Estimates from a network trained on simulations (not calculations)

| Compound | Space group | Method | Static dielectric constant κ |
|---|---|---|---|
| triclinic Gd₄Ga₂O₉ | P1̄, no. 2 | ML-DFT-r2SCAN | 15.1 |
| tetragonal ordered CeOBr₀.₅Cl₀.₅ | P4mm, no. 99 | ML-r2SCAN+U and HSE06 | 17.5 |
| monoclinic Sc₃SbS₆ | P2₁/m, no. 11 | ML-r2SCAN and r2SCAN+rVV10 | 37.3 |
| trigonal RhAl₂CaO₆ | P3̄1m, no. 162 | ML-PBEsol+U | 12.7 |
| rhombohedral SrCrSnP₃O₁₂ | R3̄, no. 148 | ML-r2SCAN+U and HSE06 | 9.3 |
| triclinic BiCd₂Zn₂TaCa₂O₁₀ | P1̄, no. 2 | ML-r2SCAN+U and HSE06 | 24.4 |
| Fe3O2(AsO4)2 | P21/c | ML-r2SCAN+U and HSE06 | 13.7 |
| orthorhombic Lu₂BaO₄ | Cmcm, no. 63 | ML-DFT-r2SCAN | 19.4 |
| triclinic TiK₄O₄ | P1̄, no. 2 | ML-r2SCAN, with HSE06's ε∞ | 7.1 |
| triclinic RbNpS₂O₈ | P1̄, no. 2 | ML-r2SCAN and HSE06 | 8.5 |
| trigonal Ba₃Co₃TeO₁₄As₂ | P321, no. 150 | ML-r2SCAN+U and HSE06 | 10.4 |
| rhombohedral VCr₂ScO₆ | R3, no. 146 | ML-r2SCAN+U and HSE06 | 13.6 |
| trigonal HgSrTe₂ | P3m1, no. 156 | ML-HSEsol | 15.2 |
| triclinic Ni₈La₁₅SrO₃₂ | P1, no. 1 | ML-r2SCAN+U and HSE06 | 26.4 |
| rhombohedral Ni₂Gd₂O₅ | R32, no. 155 | ML-r2SCAN+U and HSE06 | 18.2 |
| orthorhombic BaLaO₄B | Pnma, no. 62 | ML-DFT-r2SCAN | 15.4 |
| rhombohedral Tl₂MgSe₂O₆ | R3̄m, no. 166 | ML-DFT-r2SCAN | 19.4 |
| monoclinic TaMnSr₂O₆ | P2₁/c, no. 14 | ML-r2SCAN+U, with HSE06's ε∞ | 26.3 |
| monoclinic V₇NaC₂O₂₁ | C2/c, no. 15 | ML-r2SCAN+U and HSE06 | 11.1 |
| InVI2F | Pa-3 | ML-r2SCAN+U and HSE06 | 19.6 |
| Sc4InBi3O16 | P2/c | ML-DFT-r2SCAN | 20.1 |
| triclinic ordered In₀.₂₅Ga₁.₇₅O₃ | P1̄, no. 2 | ML-DFT-r2SCAN | 10.8 |
| triclinic ZrNiF₆ | P1̄, no. 2 | ML-r2SCAN+U and HSE06 | 5.83 |
| orthorhombic AlScSiO₅ | Pmma, no. 51 | ML-DFT-r2SCAN | 9.5 |